formula & method & remark & effective gate work function φ$_m$,eff [eV] \\
\hline
crystalline Mo$_3$NbC$_4$/a-ZrO$_2$ stack, interfacial oxygen 4.5 nm⁻² & ML-r²SCAN & a learned potential made the glass; this method failed a lab check & 4.14 \\
crystalline Mo3WN4 on amorphous SiO2 & ML-r²SCAN & a learned potential made the glass; this method failed a lab check & 4.17 \\
NiTa/a-HfO$_2$ stack & ML-r²SCAN & a learned potential made the glass; this method failed a lab check & 3.88 \\
Sc3Ti on amorphous Al2O3 with 7 O/nm² between them & ML-r²SCAN & a learned potential made the glass; this method failed a lab check & 3.17 \\
AuCd/a-Al$_2$O$_3$ stack & ML-r²SCAN & a learned potential made the glass; this method failed a lab check & 4.14 \\
largely disordered Ca$_3$Ta/a-Al$_2$O$_3$ stack, interfacial oxygen 7 nm⁻² & ML-r²SCAN & a learned potential made the glass; this method failed a lab check & 3.10 \\
CrHf on amorphous HfO2 & ML-r²SCAN & a learned potential made the glass; this method failed a lab check & 3.55 \\
Re$_3$Ni/a-SiO$_2$ stack & ML-r²SCAN & a learned potential made the glass; this method failed a lab check & 4.34 \\